Surrogate-model predictions

1. cubic PbS(100)/rutile-type CoF₂(100) stack: ML-predicted r2SCAN+rVV10 ideal work of separation 0.38 J m⁻²
2. orthorhombic Zn₂SnO₄(010) [spinel (110)]/orthorhombic LaYO₃(001) stack: ML-predicted r2SCAN+rVV10 ideal work of separation 2.33 J m⁻²
3. La(111) deposited on Ta-terminated Ta₂AlC(0001) (211 MAX structure): ML-predicted r2SCAN+rVV10 (remark: this method has passed no lab check, and failed one on pairs that react) ideal work of separation 3.13 J m⁻²
4. D019 Ti₃Al(101̄0)/orthorhombic Cu₂SnTe₃(121) stack: ML-predicted r2SCAN+rVV10 ideal work of separation 2.76 J m⁻²
5. Fm-3m LaSe(100) on P-3m1 Ag2F(10-10): ML-predicted r2SCAN+rVV10 ideal work of separation 2.3 J m⁻²
6. F-43m BAs(110) on I41/amd ScPO4(100): ML-predicted r2SCAN+rVV10 ideal work of separation 0.28 J m⁻²
7. NaCl-type TbAs(100)/cubic BaO(100) stack: ML-predicted r2SCAN+rVV10 (remark: this method failed a lab check: work of separation) ideal work of separation 0.62 J m⁻²
8. tetragonal Fe₂B(211)/tetragonal Sn(110) stack: ML-predicted r2SCAN+rVV10 ideal work of separation 2.31 J m⁻²
9. tetragonal Ta₂B(101)/hexagonal NbN(101̄0) stack: ML-predicted r2SCAN+rVV10 ideal work of separation 3.97 J m⁻²
10. hexagonal Pt₂B(0001)/scheelite-type CaWO₄(112) stack: ML-predicted r2SCAN+rVV10 (remark: this method failed a lab check: work of separation) ideal work of separation 0.77 J m⁻²
11. face-centered cubic Pt(111)/rhombohedral NaBiO₃(0001) stack: ML-predicted r2SCAN+rVV10 (remark: this method failed a lab check: work of separation) ideal work of separation 1.3 J m⁻²
12. Cd(0001) deposited on NaCl(001) (rock salt structure): ML-predicted r2SCAN+rVV10 (remark: this method failed a lab check: a work of adhesion's change between two substrates) ideal work of separation 0.29 J m⁻²